Within ML-r2SCAN+rVV10, the (001) surface of SrCu2GeSe4 in Ama2 is found to have a surface energy σ of 0.58 J/m2.
Within ML-r2SCAN, the (112) surface of NaRhBi in P4/nmm is found to have a surface energy σ of 0.49 J/m2.
a (11-22)-oriented hexagonal CrRu2 surface in No. 194 was studied in ML-r2SCAN, where its E_vac − EF equals 4.51 eV.
the lithium fluoride (001) (rock salt type)/cerium(111) interface was studied in ML-r2SCAN+rVV10 with HSE06 band edges, where its Schottky barrier height for electrons equals 4.41 eV.
MgCdSe2 in Pmn21 was studied in ML-r2SCAN and r2SCAN+rVV10, where its static k value equals 8.1.
amorphous Sn72Ni28 was studied in ML-r2SCAN (remark: a learned potential made the glass), where its formation energy equals 0.09 eV/atom.
Within ML-r2SCAN, an amorphous SiO2/HfO2 stack with an oxide layer whose cations are 75% titanium and 25% germanium (remark: a learned potential made the glass; this method failed a lab check; the HfO2 is largely crystalline) is found to have a ΔVth of -0.081 V.
R-3m RbErS2(10-11) on P3121 BiPO4(10-10) was studied in ML-r2SCAN+rVV10 with HSE06 band edges (remark: 4f levels left out), where its hole barrier from RbErS2 into BiPO4 equals 2.28 eV.